Predictions of a model fitted to DFT for known or invented materials:

Si0.46875Ge0.53125/AlAs on GaP(110) | ML-HSE06 with spin–orbit coupling (remark: this method failed a lab check) | hole barrier from the first layer into the second: 0.7 eV
interface of Ge with SiGe (12.5% Ge) on a (001) GaAs substrate | ML-HSE06 with spin–orbit coupling (remark: this method failed a lab check) | hole barrier from the first layer into the second: 0.5 eV
interface of In0.3125Al0.125Ga0.5625N with MgZnO (6.25% Mg) on a (0001) Cd0.25Zn0.75O substrate | ML-HSE06 with spin–orbit coupling (remark: this method failed a lab check) | hole barrier from the first layer into the second: 0.1 eV
interface of AlAs with GaAs0.25P0.6875Sb0.0625 on a (001) AlAs substrate | ML-HSE06 with spin–orbit coupling (remark: this method failed a lab check) | hole barrier from the first layer into the second: -0.5 eV
Hg0.1875Zn0.8125Se/Al0.0625Ga0.9375Sb on GaAs0.5625P0.4375(110) | ML-HSE06 with spin–orbit coupling (remark: this method failed a lab check) | hole barrier from the first layer into the second: -1.7 eV
interface of In0.1875Al0.375Ga0.4375N with AlN on a (0001) GaN substrate | ML-HSE06 with spin–orbit coupling (remark: this method failed a lab check) | hole barrier from the first layer into the second: 0.5 eV
interface of GaSb with InAsP (75% P) on a (001) In0.75Al0.25As substrate | ML-HSE06 with spin–orbit coupling (remark: this method failed a lab check) | hole barrier from the first layer into the second: 1.0 eV
In0.125Ga0.875P/InAs0.25Sb0.75 on Al0.25Ga0.75P(001) | ML-HSE06 with spin–orbit coupling (remark: this method failed a lab check) | hole barrier from the first layer into the second: -1.8 eV
interface of Al0.9375Ga0.0625As0.875P0.125 with GaAs on a (001) In0.375Al0.625As substrate | ML-HSE06 with spin–orbit coupling (remark: this method failed a lab check) | hole barrier from the first layer into the second: -0.6 eV
interface of GaAsSb (81.25% Sb) with AlGaSb (87.5% Al) on a (110) InAs substrate | ML-HSE06 with spin–orbit coupling (remark: this method failed a lab check) | hole barrier from the first layer into the second: 0.3 eV
interface of Al0.1875Ga0.8125P0.5Sb0.5 with ZnSe on a (001) GaAs substrate | ML-HSE06 with spin–orbit coupling (remark: this method failed a lab check) | hole barrier from the first layer into the second: 1.3 eV
interface of Al0.1875Ga0.8125As0.25P0.75 with GaP on a (001) GaAs0.3125P0.6875 substrate | ML-HSE06 with spin–orbit coupling (remark: this method failed a lab check) | hole barrier from the first layer into the second: 0.0 eV
interface of AlGaN (6.25% Al) with AlAs on a (10−10) GaN substrate | ML-HSE06 with spin–orbit coupling (remark: this method failed a lab check) | hole barrier from the first layer into the second: -0.5 eV
In0.8125Al0.1875P0.875Sb0.125/In0.3125Al0.5625Ga0.125As on InP(001) | ML-HSE06 with spin–orbit coupling (remark: this method failed a lab check) | hole barrier from the first layer into the second: 0.0 eV
interface of In0.3125Al0.6875As0.5Sb0.5 with AlSb on a (001) InAs substrate | ML-HSE06 with spin–orbit coupling (remark: this method failed a lab check) | hole barrier from the first layer into the second: -0.1 eV
Al0.3125Ga0.6875As/In0.3125Al0.6875As0.0625P0.9375 on GaP(001) | ML-HSE06 with spin–orbit coupling (remark: this method failed a lab check) | hole barrier from the first layer into the second: 0.7 eV
In0.875Al0.125As0.125P0.875/In0.125Al0.875As0.375Sb0.625 on InAs(001) | ML-HSE06 with spin–orbit coupling (remark: this method failed a lab check) | hole barrier from the first layer into the second: -0.3 eV
Al0.125Ga0.875Sb/In0.125Al0.4375Ga0.4375Sb on GaSb(110) | ML-HSE06 with spin–orbit coupling (remark: this method failed a lab check) | hole barrier from the first layer into the second: 0.1 eV
interface of Al0.8125Ga0.1875As0.4375Sb0.5625 with InAsP (68.75% P) on a (001) MgTe substrate | ML-HSE06 with spin–orbit coupling (remark: this method failed a lab check) | hole barrier from the first layer into the second: 0.2 eV
interface of AlAsSb (68.75% Sb) with InGaSb (68.75% In) on a (001) GaSb substrate | ML-HSE06 with spin–orbit coupling (remark: this method failed a lab check) | hole barrier from the first layer into the second: -0.7 eV
interface of InGaAs (81.25% In) with InAlAs (56.25% In) on a (110) InAs substrate | ML-HSE06 with spin–orbit coupling (remark: this method failed a lab check) | hole barrier from the first layer into the second: 0.1 eV
interface of AlGaAs (25% Al) with GaAs on a (001) InP substrate | ML-HSE06 with spin–orbit coupling (remark: this method failed a lab check) | hole barrier from the first layer into the second: -0.1 eV
interface of InAlAs (62.5% In) with In0.25Al0.375Ga0.375As0.25Sb0.75 on a (001) InP substrate | ML-HSE06 with spin–orbit coupling (remark: this method failed a lab check) | hole barrier from the first layer into the second: -0.8 eV
interface of AlGaAs (6.25% Al) with GaAs on a (001) Si0.5Ge0.5 substrate | ML-HSE06 with spin–orbit coupling (remark: this method failed a lab check) | hole barrier from the first layer into the second: 0.0 eV